These calculated values have been blurred a little, so none is exact.

Approximate PBE0 | a beryllium dopant on a boron site complexed with a beryllium dopant on a boron site in h-BN (#194) | binding energy E_b (Be_B′ + Be_B′ -> (Be_B–Be_B)′′, positive = bound) | -0.88 eV
Evaluating the binding energy E_b (E_F at midgap, positive = bound) for a vacancy of O next to interstitial H in MgO (Fm-3m) (remark: the atom fills the vacancy) with approximate hybrid DFT (HSE06) gives 3.9 eV.
The binding energy E_b (Al_B× + Va_N′ -> (Al_B–Va_N)′, positive = bound) obtained with approximate PBE0 for Al on B's site next to a vacancy of N in h-BN (P63/mmc) (remark: Al_B–v_N(-1) has rearranged away from the named sites) is 3.28 eV.
Property: binding energy E_b (W_Hf•• + Zr_Hf× -> (W_Hf–Zr_Hf)••, positive = bound); system: a zirconium dopant on a hafnium site complexed with a tungsten dopant on a hafnium site in monoclinic HfO₂ (#14); approximate DFT (r2SCAN) value: about 0.11 eV.
At the approximate hybrid DFT (HSE06) level, the binding energy E_b (E_F at the VBM, positive = bound) for interstitial potassium complexed with a sulfur dopant on an oxygen site in α-quartz SiO₂ (#154) (remark: S_O–K_i(+2) is lower with its parts further apart; S_O(+2) may not be converged; the host may rearrange around S_O(+2)) is about -1.2 eV.
For a silicon dopant on a gallium site complexed with a carbon dopant on an arsenic site in CuAu-I ordered InGaAs₂ (#115, alloy in an ordered configuration) (remark: C_As–Si_Ga(0) can rearrange into a lower defect), the binding energy E_b (E_F at midgap, positive = bound) expected from approximate hybrid DFT (HSE06) is about 0.55 eV.
Result for a vacant molybdenum site complexed with a fluorine dopant on a sulfur site in 2H-MoS₂ (#194), approximate hybrid DFT (HSE06) level, binding energy E_b (E_F at midgap, positive = bound): about 2.83 eV.
Next is interstitial fluorine complexed with a magnesium dopant on a zirconium site in monoclinic ZrO₂ (#14) (remark: Mg_Zr–F_i can rearrange into a lower defect; F_i can rearrange into a lower defect), where approximate DFT (r2SCAN) puts the binding energy E_b (Mg_Zr′′ + Fᵢ′ -> (Mg_Zr–Fᵢ)′′′, positive = bound) at about -0.16 eV.
